Calculated results with some random noise added

Formula & Space group & Case & Method & Remark & -4/-5 charge-state transition energy above the VBM [eV] \\
\hline
HfO2 & Pca21 & complex of Ti at a Hf site and a V_Hf vacancy & approximate HSE06 & Ti_Hf–v_Hf(-4) may not be converged; Ti_Hf–v_Hf(-5) may not be converged; Ti_Hf–v_Hf can rearrange into a lower defect & 5.2 \\